Surrogate-model predictions

ML-estimated r2SCAN+rVV10 predicts that P4/mmm FePd(001) on I4/mmm TiAl3(001) has a work of separation of 4.81 J/m².
ML-estimated r2SCAN+rVV10 gives Sr4As2O (001) (I4/mmm) covered by NiAs (10-10) (P63/mmc) (remark: this method failed a lab check: work of separation) a work of separation of 1.27 J/m².
ML-estimated r2SCAN+rVV10 predicts that TaS2 (0001) (P63/mmc) covered by Ta2N (11-2-1) (P-31m) has a work of separation of 2.3 J/m².
ML-estimated r2SCAN+rVV10 gives Pm-3m YPt3(110) on F-43m AgI(110) (remark: this method failed a lab check: work of separation) a work of separation of 1.62 J/m².
ML-estimated r2SCAN+rVV10 predicts that GaAs (100) (F-43m) covered by ZrRh3 (110) (Pm-3m) (remark: this method failed a lab check: work of separation) has a work of separation of 3.34 J/m².
ML-estimated r2SCAN+rVV10 predicts that P42/mnm ZnF2(101) on P-3m1 BaMg2Bi2(0001) has a work of separation of 0.96 J/m².
ML-estimated r2SCAN+rVV10 predicts that InGaP2 (112) (P-4m2) [zincblende (110)] covered by ZnSnP2 (110) (I-42d) has a work of separation of 1.87 J/m².
ML-estimated r2SCAN+rVV10 predicts that Pa-3 CuS2(100) on I4/mmm In(001) has a work of separation of 0.87 J/m².
ML-estimated r2SCAN+rVV10 predicts that Pm-3n Cr3Si(100) on Fm-3m Al(100) has a work of separation of 3.54 J/m².
ML-estimated r2SCAN+rVV10 gives In(101) on LaPO4(001) (monazite structure) (remark: this method failed a lab check: a work of adhesion's change between two substrates) a work of separation of 0.46 J/m².
ML-estimated r2SCAN+rVV10 gives Hf (0001)/LaInO3 (100) (remark: this method failed a lab check: a work of adhesion's change between two substrates) a work of separation of 3.87 J/m².
ML-estimated r2SCAN+rVV10 gives Ag (111)/VSi-terminated V3Si (001) (remark: this method has passed no lab check, and failed one on pairs that react) a work of separation of 2.61 J/m².